Surrogate-model predictions for known or invented materials.

Calculations on non-crystalline ZnO-Bi2O3-HfO2 (17.6 mol% Bi2O3 and 11.8 mol% HfO2, balance ZnO) with ML-r2SCAN+rVV10 (remark: a learned potential made the glass) yield an E_form of -1.74 eV atom⁻¹. With ML-r2SCAN+rVV10, we obtain for amorphous B79N21 at 1.759 g/cm³ (remark: a learned potential made the glass) an E_form of -0.12 eV atom⁻¹. With ML-r2SCAN+rVV10, we obtain for amorphous Lu83Nb17 oxide (remark: a learned potential made the glass) an E_form of -3.59 eV atom⁻¹. With ML-r2SCAN+rVV10, we obtain for amorphous Hf53Sc47 oxynitride with 50% N (remark: a learned potential made the glass) an E_form of -2.75 eV atom⁻¹.